Approximate values: calculated results with some random noise added.

The short answer is that the approximate PBE0 complex binding energy (energy released on pairing) for Al_Ge[−] + Al_Ge[−] → (Al_Ge–Al_Ge)[2−] for the Al_Ge–Al_Ge complex in rutile GeO2 (P42/mnm, #136) is -0.7 eV.
For the complex binding energy (energy released on pairing) for O_As[0] + V_As[−] → (O_As–V_As)[−] of the V_As–O_As complex in zinc blende AlAs (remark: the host may rearrange around O_As–v_As(-1); O_As–v_As can rearrange into a lower defect), approximate r²SCAN yields about 1.1 eV.
The complex binding energy (energy released on pairing) for F_O[+] + Si_Hf[+] → (F_O–Si_Hf)[2+] that approximate PBE0 assigns to the Si_Hf–F_O complex in HfSiO4 (I41/amd, #141) is about 0.68 eV.
The approximate HSE06 prediction for the complex binding energy (energy released on pairing) for Fermi energy at the valence band edge of the V_Al–Si_Al complex in rhombohedral LaAlO3 (remark: the host may rearrange around Si_Al–v_Al(+2); the host may rearrange around v_Al(+2); a lower state of v_Al(+2) may be missing) is about -0.13 eV.
Modelling Al on Sn's site next to Ga on Sn's site in rutile SnO2 (P42/mnm) with approximate HSE06, one finds that the complex binding energy (energy released on pairing) for Fermi energy at mid-gap is about -0.42 eV.
